Output of a DFT surrogate

We ran ML-r2SCAN meta-GGA on the Gd₂AlGe₂(0 0 1) surface [C2/c, monoclinic] and found that its work function is 3.33 eV.

We ran ML-r2SCAN meta-GGA on the (001) surface of AgSc4O6F [C2] (from the bulk band edges) and found that its ionization potential is 5.32 eV.

We ran ML-r2SCAN meta-GGA on TbCd₃InFe₃Pd [C2, monoclinic] and found that its plasma frequency is 2.92 eV.

When SiO₂(101) (I4̄2d) contacted by Ru(0001) (P6₃/mmc) is calculated with ML-r2SCAN+rVV10 with HSE06 band edges (remark: this method failed a lab check), the electron barrier is 3.43 eV.

We ran ML-r2SCAN, quasi-harmonic to first order on Cs₂LaDyO₄ [Pcca, orthorhombic] and found that its mean linear thermal expansion at 300 K by r2SCAN is 11.9 10⁻⁶/K.

We ran ML-r2SCAN+rVV10 on Pm-3m TiTc(110) on Fm-3m BaTe(100) (remark: this method failed a lab check) and found that its work of separation is 1.38 J/m².

We ran ML-r2SCAN+rVV10 on SrAg₂SeS [I4cm, tetragonal] and found that its mean electron mass is 0.248 electron masses.

When the K₂CuAs(1 0 0) surface [Cmcm, orthorhombic] is calculated with ML-r2SCAN+rVV10, the surface energy is 0.36 J/m².

We ran ML-r2SCAN meta-GGA on Hf₄Cu₄Si₃SnAs₄ [P4/nmm, tetragonal] and found that its resistivity at 300 K is 17.7 μΩ cm.

When the (112) surface of GdLaO3 [Pnma] (from the bulk band edges) is calculated with ML-HSE06 hybrid DFT, the ionization potential is 6.34 eV.

When amorphous Si-Zr-O (cation ratio Si:Zr = 74:26) is calculated with ML-r2SCAN meta-GGA (remark: a learned potential made the glass), the static dielectric constant is 6.21.

When the (114) surface of Nd3Pt4Sn4 [Immm] is calculated with ML-r2SCAN meta-GGA, the work function is 3.85 eV.

When the CaMg₂Al₆O₁₂(101̄0) surface [P6̄, hexagonal] (from the bulk band edges) is calculated with ML-HSE06 hybrid DFT, the ionization potential is 7.90 eV.

We ran ML-r2SCAN with HSE06 band edges on a nitrogen substitutional on oxygen in Na₁₄Cd₂O₉ [P3̄, trigonal] (remark: further charges may be stable) and found that its transition level above valence band (+1/0) is 0.93 eV.

We ran ML-r2SCAN+rVV10 on La(001) bonded to MoB₂(101̄4) (remark: this method failed a lab check) and found that its work of separation is 3.24 J/m².

When TcC4H6S4 [C2/m] is calculated with ML-r2SCAN+rVV10, the mean electron mass is 6.6 electron masses.